Rough figures, taken from calculations and perturbed at random

approximate HSE06 gives the nearest-neighbour configuration of a single N atom replacing O and a single N atom replacing O in ferroelectric orthorhombic HfO2 an energy released by the reaction N_O(+1) + N_O(+2) → N_O–N_O(+3) of 3.21 eV.

approximate HSE06 gives F occupying one O site adjacent to the Al-on-Hf substitution in HfZrO4 (Pc) (an ordered alloy) an equilibrium binding energy at the conduction band's bottom of 0.52 eV.

approximate HSE06 gives the N_O-Si_Ga pair in beta-Ga2O3 (C2/m) (remark: the host may rearrange around N_O–Si_Ga(+6); N_O–Si_Ga(+6) may not be converged) a binding energy for N_O(+4) + Si_Ga(+1) + h⁺ → N_O–Si_Ga(+6) of -1.38 eV.